Approximate values from a learned model for materials that may not exist (not first-principles results):

Ag3Au4Al (I4/mmm)
functional: ML-hybrid DFT (HSE06)
predicted band-gap energy: 0.0 eV